crystal	space group	functional	long-wavelength refractive index
Bi3ScZr3O12	#7	ML-r2SCAN shifted to the HSE06 gap with spin–orbit coupling	2.3
K2HgO2	#139	ML-r2SCAN shifted to the HSE06 gap	1.8
Cs2KTlCl6	Fm-3m	ML-r2SCAN shifted to the HSE06 gap	1.7
BaSb4O8	C2/m	ML-r2SCAN+U shifted to the HSE06 gap	2.0
Y3InTe6	R3	ML-r2SCAN shifted to the HSE06 gap	3.1
ClF3 (chlorine trifluoride)	#2	ML-r2SCAN shifted to the HSE06 gap	1.7
C10H11ClO3	#9	ML-r2SCAN+rVV10 shifted to the HSE06 gap	1.7
TlAuCl4 (thallium tetrachloroaurate)	#15	ML-r2SCAN+rVV10 shifted to the HSE06 gap	2.1
YHO	P4/nmm	ML-r2SCAN shifted to the HSE06 gap	2.1
Cs2Mg2V3AgBr14	#225	ML-r2SCAN+U+rVV10 shifted to the HSE06 gap	1.9
Ba6ZnRu2O12	#12	ML-r2SCAN shifted to the HSE06 gap	2.3
Ca3Ga7O13Br	R3c	ML-r2SCAN shifted to the HSE06 gap	1.8
Mn2TiMoO6	P-1	ML-r2SCAN+U shifted to the HSE06 gap	2.5
CdMgF4	#36	ML-r2SCAN shifted to the HSE06 gap	1.46
Y3(TeO6)(BO3)	#173	ML-r2SCAN shifted to the HSE06 gap	1.9
Sr2PbO4 (strontium orthoplumbate)	#146	ML-r2SCAN shifted to the HSE06 gap	2.0